Properties predicted by machine learning for known or invented materials:

Ge2SSe [Pmc21], (013) surface by ML-r2SCAN+rVV10 → specific surface energy 0.4 J/m²
1L-α-In$_{2}$Se$_{3}$ (octahedral In down) on a Mo(110) electrode by ML-r2SCAN+rVV10 with HSE06 band edges (remark: this method failed a lab check) → n-type SBH 0.2 eV
bilayer Ta3RhSe8 by ML-r2SCAN+rVV10 (remark: this method failed a lab check) → work of separation 0.34 J/m²
Ag(111) on top of TiRu(110) by ML-r2SCAN+rVV10 (remark: this method failed a lab check) → work of separation 3.0 J/m²
(110) tetragonal CuBS$_{2}$ surface [I$\bar{4}$2d] by ML-RPBE → energy of oxygen adsorption with the revised Perdew–Burke–Ernzerhof (RPBE) functional 1.3 eV
NaLiMoCl6 [P-31c] by ML-HSE06 → predicted band gap 1.4 eV
melt-quenched amorphous ZnO–SnO$_{2}$–HfO$_{2}$ (69 mol% ZnO, 25 mol% SnO$_{2}$, 6 mol% HfO$_{2}$) by ML-r2SCAN+rVV10 (remark: a learned potential made the glass) → Young's modulus 109 GPa
tetragonal lanthanum magnesium palladium germanide (La$_{2}$MgPd$_{4}$Ge$_{3}$) [P$\bar{4}$m2] by ML-r2SCAN → modulus of rigidity (G) 29 GPa
β-Al0.5In0.5GaO3/β-Al1.25In0.5Ga0.25O3 on β-AlGaO3(−201) by an ML model of a dielectric-dependent hybrid with spin–orbit coupling (remark: this method failed a lab check) → conduction band offset E$_{c}$(β-Al$_{1.25}$In$_{0.5}$Ga$_{0.25}$O$_{3}$) − E$_{c}$(β-Al$_{0.5}$In$_{0.5}$GaO$_{3}$) 0.5 eV
trigonal ruthenium indium boride (Ru$_{15}$InB$_{24}$) [P3m1] by ML-r2SCAN → predicted band gap 0.0 eV
tetragonal Sr$_{3}$(BO$_{3}$)As [I4/mcm] by ML-r2SCAN (remark: without LO-TO splitting) → highest optical phonon frequency at Γ 1236 1/cm
ZnSe(100)/CuSbS$_{2}$(001) interface by ML-r2SCAN+rVV10 with HSE06 band edges → valence band offset E$_{v}$(ZnSe) − E$_{v}$(CuSbS$_{2}$) 0.2 eV
melt-quenched amorphous SiO$_{2}$–La$_{2}$O$_{3}$–TiO$_{2}$ (71.9 mol% SiO$_{2}$, 19.8 mol% La$_{2}$O$_{3}$, 8.4 mol% TiO$_{2}$) by ML-r2SCAN (remark: a learned potential made the glass) → energy of formation (E$_{form}$) -3.2 eV per atom
(001) chalcopyrite magnesium germanium phosphide surface by ML-r2SCAN+rVV10 → VBM depth below vacuum 5.3 eV
monoclinic InGeS$_{3}$ [C2/m], N replacing S, under the most favorable growth conditions for the defect by ML-r2SCAN+rVV10 with HSE06 band edges (remark: further charges may be stable) → formation energy for E$_{F}$ in the middle of the band gap 2.3 eV
orthorhombic lutetium zirconium oxide (Lu$_{2}$Zr$_{2}$O$_{7}$) [Pmm2], N replacing O by ML-HSE06 (remark: further charges may be stable) → (0/1−) defect level above the top of the valence band 1.8 eV